Approximate values from a learned model for real and hypothetical materials.

Q: What does ML-r²SCAN with HSE06 band edges give for YIn3 on c-BN(110) (remark: this method failed a lab check)?
A: The Schottky barrier Φn is 2.3 eV.

Q: What does ML-r2SCAN give for the point defect V_N^{0} in barium zirconium nitride BaZrN2 (P4/nmm) (N-rich conditions)?
A: The formation energy E_f is 3.3 eV.

Task: estimate the ML-r2SCAN result for a (10-11)-oriented intermetallic Ca2Mg2Sc3Ni12 surface (R-3m).
Answer: work function Φ 3.1 eV

Task: estimate the ML-r2SCAN result for Tl3SbS3 (R3m).
Answer: shear modulus 8 GPa

Task: estimate the ML-r²SCAN+rVV10 with HSE06 band edges result for a rhombohedral MoB2 (01-12)/tetragonal BiOCl (001) stack (remark: this method failed a lab check).
Answer: Schottky barrier Φn -0.4 eV

Q: What does ML-r²SCAN+rVV10 give for monolayer PdSe2 on Mg(10-10)?
A: The unrelaxed work of adhesion is 2.6 J m-2.

Task: estimate the ML-r2SCAN result for a (401) slab of cadmium vanadium oxide CdV2O6 (Cmce) (from the bulk band edges).
Answer: IP 8.4 eV

Task: estimate the ML-r²SCAN+rVV10 with HSE06 band edges result for P63/mmc WSe2(0001) on P42/nmc ZrO2(101).
Answer: valence band offset of WSe2 with respect to ZrO2 3.0 eV

Task: estimate the ML-r²SCAN with HSE06 band edges result for the point defect H_i in Al2SiO5 (P-1) (in the growth environment that most promotes this defect) (remark: further charges may be stable).
Answer: defect formation energy with EF halfway between the VBM and CBM 1.9 eV

Q: What does ML-r2SCAN give for intermetallic Y4Pd3Cu (Pmm2)?
A: The plasma frequency is 4.0 eV.

Task: estimate the ML-r2SCAN result for SrCaNiMoO6 (C2/c) (at 300 K).
Answer: isotopically pure lattice thermal conductivity 2.5 W m⁻¹ K⁻¹

Task: estimate the ML-r²SCAN+rVV10 with HSE06 band edges result for TiN (001) bonded to Ca-ended CaZrO3 (010).
Answer: Schottky barrier Φn 0.9 eV

Task: estimate the ML-r²SCAN+rVV10 result for a neutral Se vacancy in Sb4As2Se3 (P-3m1) (Se-rich).
Answer: formation energy E_f 1.4 eV

Task: estimate the ML-r²SCAN+U and HSE06 result for the chromium tungsten oxide Cr3WO6 (R-3).
Answer: high-frequency relative permittivity 6.0

Q: What does ML-r2SCAN give for K2RbAsO4 (I-42m)?
A: The hole mass is 8 m₀.

Q: What does ML-r²SCAN+rVV10 give for a (110) slab of mercury magnesium telluride HgMgTe2 (Pmn21) (from the bulk band edges)?
A: The IP is 5.5 eV.